Estimated by a model fitted to DFT

[ML-predicted r²SCAN+rVV10] Pmc21 InGaN2(010) [wurtzite (10-10)] on I-42d SiO2(001): work of separation = 1.66 J/m^2
[ML-predicted r²SCAN+rVV10] K2PtCl6(111) with a HgF2(111) overlayer: work of separation = 0.44 J/m^2
[ML-predicted r²SCAN+rVV10] NdS2(100) with a Zn3P2(001) overlayer: work of separation = 0.88 J/m^2
[ML-predicted r²SCAN+rVV10] Al2O3(11−20) (corundum type) covered by Be(0001) (remark: this method failed a lab check: a work of adhesion's change between two substrates): work of separation = 1.16 J/m^2
[ML-predicted r²SCAN+rVV10] BaSiO3(001) with a Co2Si(001) overlayer (remark: this method failed a lab check: work of separation): work of separation = 1.04 J/m^2
[ML-predicted r²SCAN+rVV10] CoF2(101) with a NbTe2(20-1) overlayer (remark: this method failed a lab check: work of separation): work of separation = 0.39 J/m^2
[ML-predicted r²SCAN+rVV10] Ta(110) with a Zr3O(0001) overlayer: work of separation = 4.57 J/m^2
[ML-predicted r²SCAN+rVV10] P63/mmc Ru(10-10) on P6/mmm HfB2(11-20): work of separation = 4.86 J/m^2
[ML-predicted r²SCAN+rVV10] monoclinic MoO2(100) with an YbPd(111) overlayer: work of separation = 1.77 J/m^2
[ML-predicted r²SCAN+rVV10] P63/mmc Na3Sb(0001) on F-43m InSb(111)A: work of separation = 0.72 J/m^2
[ML-predicted r²SCAN+rVV10] Cu2SiSe3(010) with an AuSn4(110) overlayer (remark: this method failed a lab check: work of separation): work of separation = 0.67 J/m^2
[ML-predicted r²SCAN+rVV10] CeO2(111) with a CuAl2(211) overlayer (remark: this method failed a lab check: work of separation): work of separation = 1.74 J/m^2
[ML-predicted r²SCAN+rVV10] KH(110) with a hexagonal Si3N4(10-10) overlayer: work of separation = 1.45 J/m^2
[ML-predicted r²SCAN+rVV10] Sr4As2O(001) with a TiAl(001) overlayer (remark: this method failed a lab check: work of separation): work of separation = 1.24 J/m^2
[ML-predicted r²SCAN+rVV10] P63/mmc Ti2AlC(0001) on Fd-3m LaPt2(110): work of separation = 3.93 J/m^2
[ML-predicted r²SCAN+rVV10] β-YF3-structured YF3(111) covered by CuPd(110) (remark: this method failed a lab check: a work of adhesion's change between two substrates): work of separation = 0.59 J/m^2
[ML-predicted r²SCAN+rVV10] Sb2Te(0001) with a LaPt2(110) overlayer: work of separation = 1.49 J/m^2
[ML-predicted r²SCAN+rVV10] SrHg(100) with an Er(10-10) overlayer: work of separation = 1.9 J/m^2
[ML-predicted r²SCAN+rVV10] hexagonal ZnS(0001)A with a CuMnAs(100) overlayer (remark: this method failed a lab check: work of separation): work of separation = 1.35 J/m^2
[ML-predicted r²SCAN+rVV10] Pm-3m YZn(110) on P63/mmc Hf(10-11): work of separation = 2.8 J/m^2
[ML-predicted r²SCAN+rVV10] Pm-3m NdCd(110) on P6/mmm LaZn5(0001): work of separation = 2.27 J/m^2
[ML-predicted r²SCAN+rVV10] I4/mmm TiAl3(101) on P6/mmm TaB2(0001): work of separation = 4.11 J/m^2
[ML-predicted r²SCAN+rVV10] TcP3(100) with a CaBr2(010) overlayer: work of separation = 0.41 J/m^2
[ML-predicted r²SCAN+rVV10] cubic ZrO2(111) with a BaZrO3(100) overlayer: work of separation = 1.72 J/m^2
[ML-predicted r²SCAN+rVV10] Ge2As2Te5(0001) with a HfMo2(111) overlayer (remark: this method failed a lab check: work of separation): work of separation = 3.33 J/m^2
[ML-predicted r²SCAN+rVV10] Sc-terminated aluminium diboride-structured ScB2(0001) covered by CuPd(110) (remark: this method has passed no lab check, and failed one on pairs that react): work of separation = 4.11 J/m^2
[ML-predicted r²SCAN+rVV10] ZrN(100) with a Pd3Sn(100) overlayer: work of separation = 2.86 J/m^2
[ML-predicted r²SCAN+rVV10] BaMg2Sb2(0001) with a Ti3InN(100) overlayer (remark: this method failed a lab check: work of separation): work of separation = 1.72 J/m^2
[ML-predicted r²SCAN+rVV10] Ir(111) with a CuAl(10-1) overlayer: work of separation = 4.57 J/m^2
[ML-predicted r²SCAN+rVV10] ZrPtGe(101) with a TaGe2(10-11) overlayer: work of separation = 2.8 J/m^2
[ML-predicted r²SCAN+rVV10] TiPtGe(100) with an Y2BiO2(001) overlayer (remark: this method failed a lab check: work of separation): work of separation = 2.57 J/m^2
[ML-predicted r²SCAN+rVV10] Pnma LaLuO3(001) on P4/nmm LaOF(100): work of separation = 1.3 J/m^2